Estimated by a model fitted to DFT

1. P6/mmm MgB2(10-11) on Fm-3m PtSn2(111): surrogate r2SCAN+rVV10 work of separation 1.33 J/m²
2. PdCoO2(01-15)/TaB(111) interface: surrogate r2SCAN+rVV10 work of separation 4.06 J/m²
3. YH2(111)/hexagonal BN(0001) interface: surrogate r2SCAN+rVV10 (remark: this method failed a lab check: work of separation) work of separation 0.31 J/m²
4. V3Si(110)/cubic C(111) interface: surrogate r2SCAN+rVV10 (remark: this method failed a lab check: work of separation) work of separation 6.11 J/m²